{"compound": "YRh2P2", "space_group": "I4/mmm, no. 139", "method": "ML-r²SCAN", "Fermi-level density of states [per eV per atom]": 0.451}
{"compound": "PtAgIn4", "space_group": "P4/mmm, no. 123", "method": "ML-r²SCAN", "Fermi-level density of states [per eV per atom]": 0.340}
{"compound": "GdScSb2", "space_group": "R-3m, no. 166", "method": "ML-r2SCAN+rVV10", "Fermi-level density of states [per eV per atom]": 0.128}
{"compound": "Mn2Cu2Sn9B2Pt2", "space_group": "P4/mbm, no. 127", "method": "ML-r²SCAN", "Fermi-level density of states [per eV per atom]": 0.355}